Machine-learning estimates, not calculations

monoclinic ZrO2, (Nb_Zr + Cl_O) complex / estimated DFT-HSE06 (remark: shallow levels aren't counted) / (-/2-) CTL above the VBM 5.14 eV
4H-SiC [P63mc], Ga on Si's site next to Ti on C's site / ML-DFT-HSE06 / complex binding energy for Ga_Si^{-} + Ti_C^{0} → (Ga_Si-Ti_C)^{-} (energy cost of separating the pair) 0.06 eV
alpha-quartz SiO2 [P3_221, trigonal], (V_O + Li_Si) complex / ML-predicted DFT-HSE06 / complex binding energy for Li_Si^{2-} + V_O^{0} → (Li_Si-V_O)^{2-} (energy cost of separating the pair) 2.78 eV
monoclinic HfO2 [P21/c], Ba on Hf's site next to interstitial C / ML-DFT-HSE06 (remark: shallow levels aren't counted) / (2+/0) CTL above the VBM 3.33 eV
beta-Ga2O3 [C2/m, monoclinic], (Cu_i + Li_Ga) complex / ML-DFT-HSE06 (remark: shallow levels aren't counted) / (2+/+) CTL below the CBM 3.8 eV
θ-Al2O3, Fe_i migration, q = 0 / estimated DFT-HSE06 / migration barrier 0.14 eV
wurtzite GaN, (Li_i + Sr_Ga) complex / ML-estimated DFT-HSE06 (remark: shallow levels aren't counted) / (+/0) CTL above the VBM 0.33 eV
ordered Hf0.5Zr0.5O2 [Pc, monoclinic], (O_i + Co_i) complex, ordered alloy / ML-predicted DFT-HSE06 / complex binding energy for n-type limit, E_F = E_c (energy cost of separating the pair) 0.4 eV